At the ML-r2SCAN+rVV10 with HSE06 band edges level, a film of Na(110) on KCl(001) (rock salt structure) shows a φ_Bn of 1.28 eV.
At the ML-r2SCAN+rVV10 with HSE06 band edges level, a film of Al(111) on ZrO2(210) (polar orthorhombic hafnia structure) shows a φ_Bn of 1.32 eV.
At the ML-r2SCAN+rVV10 with HSE06 band edges level, Zn(0001) on LiAlO2(100) (γ-LiAlO2 structure) shows a φ_Bn of 2.31 eV.
According to ML-r2SCAN+rVV10 with HSE06 band edges, a film of NiAl(110) on LaGaO3(010) (orthorhombic perovskite structure) has a φ_Bn of 2.40 eV.
According to ML-r2SCAN+rVV10 with HSE06 band edges, a film of Cu(111) on Si2N2O(010) (sinoite structure) has a φ_Bn of 4.25 eV.
According to ML-r2SCAN+rVV10 with HSE06 band edges, a film of RuAl(110) on Li2CO3(001) (zabuyelite structure) has a φ_Bn of 3.80 eV.
According to ML-r2SCAN+rVV10 with HSE06 band edges, a film of Ru(0001) on LaAlO3(11−20) (rhombohedral perovskite structure) has a φ_Bn of 1.77 eV.
According to ML-r2SCAN+rVV10 with HSE06 band edges, a film of Ru(0001) on Li3PO4(010) (lithiophosphate structure) has a φ_Bn of 4.16 eV.